Machine-learning estimates, not calculations

surrogate HSE06 gives Ge on Sn's site next to interstitial H in alpha-SnO [P4/nmm] a binding energy (Fermi level at the valence band's top) of 0.2 eV.
ML-estimated HSE06 predicts that substitutional P on the Ge site and substitutional Cl on the O site side by side in quartz-type GeO2 (remark: shallow levels aren't counted) has a E(+2/+1) − E_VBM of 3.88 eV.
ML-predicted HSE06 predicts that the V_Si-F_i pair in β-SiC has a binding energy (positive if they attract) (Fermi level at the valence band's top) of 3.14 eV.
surrogate HSE06 gives a nearest-neighbor pair of substitutional Cl on the N sublattice and a C atom occupying a Ga site in wurtzite GaN [P63mc] (remark: shallow levels aren't counted) a position of the +1/0 level above the VBM of 3.06 eV.
surrogate HSE06 predicts that interstitial Au atoms [+3] in ZrO2 [P42/nmc] (tetragonal) has a migration enthalpy of 2.36 eV.
ML-HSE06 predicts that Na on the Si site beside Al on the Si site in β-Si3N4 has a binding energy, neutral complex from neutral partners of 0.88 eV.
ML-estimated HSE06 predicts that As on C's site next to interstitial vanadium (V, which isn't a vacancy) in C [Fd-3m] (remark: shallow levels aren't counted) has a trap depth E_c − E_t (+1/+2) of 3.28 eV.
estimated r2SCAN gives Cu atom at an interstitial site carrying total charge -1 in Si (diamond-cubic) a hopping barrier for long-range diffusion of 0.36 eV.
estimated HSE06 predicts that a complex of Al substituting for Ca and an interstitial vanadium atom in cubic calcium fluoride has a complex binding energy (isolated defects minus complex) for Al_{Ca}• + vanadiumᵢ•• ⇌ (Al_{Ca}-vanadiumᵢ)••• of -0.35 eV.
ML-predicted HSE06 predicts that a complex of substitutional lanthanum on the molybdenum sublattice and oxygen at a sulfur site in 2H-MoS2 [P63/mmc] (remark: shallow levels aren't counted) has a ε(+1/0) − E_V of 0.09 eV.
ML-predicted HSE06 gives a vacancy on the Hf sublattice paired with substitutional La on the Hf site at nearest-neighbour distance in ferroelectric orthorhombic HfO2 a fixed-charge binding energy (q = 0) of 1.28 eV.
estimated HSE06 predicts that the P_Al substitutional defect next to a vacancy left by a missing La atom in rhombohedral LaAlO3 (remark: shallow levels aren't counted) has a ε(-1/-3) − E_V of 4.81 eV.
ML-estimated HSE06 predicts that the C interstitial carrying total charge +4 in garnet Y3Al5O12 has a migration barrier of 1.47 eV.
ML-predicted HSE06 gives the Te_Sb substitutional defect next to I on the Sb sublattice in zinc-blende GaSb an energy gain upon I_Sb(+2) + Te_Sb(+1) → I_Sb–Te_Sb(+3) of -0.39 eV.
ML-estimated HSE06 predicts that interstitial Ga next to interstitial K in β-Ga2O3 [C2/m] has a neutral complex dissociation energy of -0.17 eV.
estimated HSE06 predicts that P on the O sublattice and an extra Li atom between lattice sites on neighbouring sites in bixbyite In2O3 has a binding energy, neutral complex from neutral partners of 1.13 eV.